We used a machine-learned model to estimate what the named method would give for every value below; these are not calculations or measurements. Some random noise has been added.

Using estimated HSE06, we find that the pair stabilization energy (energy saved by combining two neutral defects into a neutral complex) for the nearest-neighbour pair of a single Li interstitial and Ba occupying one Zn site in ZnS (F-43m) is 0.7 eV.
With exchange and correlation described by estimated HSE06, the neutral-pair binding energy for the Cl_i defect adjacent to H occupying one O site in rutile SnO2 is 4.3 eV.
With estimated HSE06, the neutral-state binding energy for the W interstitial next to the Pd-on-Ti substitution in TiO2 (P42/mnm) is 4.62 eV.
The estimated HSE06 data give the binding energy for the Bi-on-Al substitution next to one F atom in place of a host As atom in AlAs (remark: all defects neutral) as about 2.3 eV.
If estimated HSE06 is used for substitutional Ag on the Zn site adjacent to Te substituting for S in ZnS, the resulting defect-pair binding energy (all species neutral, positive for attraction) is about 0.81 eV.
For reference, the estimated HSE06 binding energy (neutral pair relative to its separate neutral parts, positive if bound) for a single Ru interstitial and As on the P sublattice side by side in InP (F-43m) is 0.1 eV.
The estimated HSE06 pair binding energy for a pair of adjacent defects in CaF2 comprising an extra N atom between lattice sites and Pt at an interstitial site (remark: all defects neutral) is 6.13 eV.
For an interstitial Zr atom and the Ni interstitial side by side in wurtzite ZnO, estimated HSE06 gives the pair stabilization energy (energy saved by combining two neutral defects into a neutral complex) as 0.71 eV.
For the nearest-neighbour configuration of the B_Al substitutional defect and substitutional Si on the N site in AlN, the estimated HSE06 binding energy (energy released when two neutral defects form a neutral pair) is 2.0 eV.
We consider interstitial Fe in the first coordination shell of S at an interstitial site in bulk 2H-WSe2, for which the estimated HSE06 binding energy (drop in energy from two distant neutral defects to one neutral pair) is about 1.1 eV.
The estimated HSE06 value of the pairing energy (isolated neutral defects minus neutral pair, positive if bound) for the nearest-neighbour pair of Cd at a site normally held by Zn and Na at an interstitial site in crystalline InGaZnO4, with Ga and Zn ordered in rows is 0.9 eV.
Turning to the first-neighbour pair formed by one Cr atom in an interstitial position and Sb on the O sublattice in HfZrO4 (Pc), the estimated HSE06 neutral binding energy (referenced to the two isolated neutral defects, positive if pairing is favoured) amounts to 3.14 eV.
For a vacancy on the Se sublattice directly beside substitutional As on the Se site in monolayer WSe2, the estimated HSE06 binding energy (neutral pair relative to its separate neutral parts, positive if bound) is 0.84 eV.
Estimated pair binding energy for C at a site normally held by S and interstitial W in adjacent positions in the bulk 2H-MoS2 lattice (remark: all defects neutral) (estimated HSE06): 3.3 eV.
Estimated HSE06 | a vacancy left by a missing Mg atom immediately neighbouring Cr occupying one Mg site in rock-salt MgO | pairing energy (isolated neutral defects minus neutral pair, positive if bound) | about 4.7 eV
Note that the estimated HSE06 pairing energy (isolated neutral defects minus neutral pair, positive if bound) for C occupying one S site with an added Mo atom on top of the layer as its nearest neighbour in monolayer MoS2 is 2.92 eV.
The estimated HSE06 value of the binding energy (separated minus paired, all defects neutral) for the nearest-neighbour pair of the Y-on-Ga substitution and Mo on the Ga sublattice in GaP (F-43m) is about 0.44 eV.
